{"formula": "CrO5V", "sg": "Pnma", "xc": "ML-r2SCAN+U", "enthalpy of formation [eV/atom]": -2.0}
{"formula": "amorphous Si0.51B0.34Al0.15Ox", "xc": "ML-r2SCAN+rVV10", "remark": "a learned potential made the glass", "formation energy [eV/atom]": -2.8}
{"formula": "CoRuScSn", "sg": "F-43m", "xc": "ML-DFT-r2SCAN", "modulus of rigidity [GPa]": 93}
{"formula": "W(110)–wurtzite-structured BeO(10−10) interface", "xc": "ML-r2SCAN+rVV10 with HSE06 band edges", "barrier height ΦBn [eV]": 5.2}
{"formula": "Nb4V2Co3Ir3", "sg": "P21/m", "xc": "ML-DFT-r2SCAN", "orientation-averaged linear expansion coefficient α(300 K) [ppm/K]": 7}
{"formula": "La3Lu2N6", "sg": "P63/mmc", "case": "(0001) slab", "xc": "ML-DFT-r2SCAN", "surface energy γ [J/m^2]": 0.8}
{"formula": "BaLa2Ga6", "sg": "P6/mmm", "case": "(10-12) surface", "xc": "ML-DFT-PBEsol", "work function φ [eV]": 3.4}
{"formula": "amorphous Bi0.69Ta0.22Lu0.09Ox", "xc": "ML-r2SCAN+rVV10", "remark": "a learned potential made the glass", "formation energy [eV/atom]": -2.0}